Estimates from a network trained on simulations for materials that may not exist (not first-principles results)

MgAuBe2 in I4/mmm, neutral point defect V_Mg, Mg-rich by ML-r2SCAN → ΔE_f 0.3 eV
TiSi2(001) [Cmcm] on CdSb-type ZnAs(001), lattice match 2 by ML-r2SCAN+rVV10 with HSE06 band edges (remark: this method failed a lab check) → barrier height Φ_Bn 0.7 eV